Estimates, from a fitted model

# ML-estimated band gap energy [electron-volts]; ML-estimated bulk modulus [GPa]; ML-estimated modulus of rigidity [GPa]; ML-estimated ΔH_f [eV/atom]; ML-estimated electronic dielectric constant
Sb2Se2.36S0.64, 1.20 29.5 15 -0.26 15
monoclinic TlCr5O0.8S7.2 (C2/m), 1.05 71 42 -1.0 9
GaSe0.81S0.19, 2.21 33.3 19 -0.9 7.2
Sr2Ca4Sb4MoAs2, 0.50 45.3 26 -1.0 11
CaTeMo2O9, 3.26 55 27 -2.1 4.5
CaMgHgN2, 1.71 88 51 -0.58 6.5
hexagonal Ge0.25W0.75S2 (P63/mmc), 1.74 56 37 -0.74 10
K2EuGeSe4, 2.10 24.1 12 -1.4 4.7
monoclinic CsLaSiS4 (P21/m), 4.01 24.2 13 -1.7 4.6
Zn4.65GaSn0.35O7, 3.07 150 50 -1.9 3.6
InSb0.18As0.82, 0.23 57 27 -0.25 13
Y3Ni0.3AlPd0.7S7, 1.64 72 34 -1.8 6.2
PdOS, 1.34 45.8 22 -0.54 9
KMgAs0.4Sb0.6, 1.07 27.4 18 -0.73 6.7
KCl0.42Br0.58, 7.45 16.8 8 -2.1 2.3
hexagonal Zn0.949Sm0.051O (P63mc), 3.27 138 43 -1.9 3.7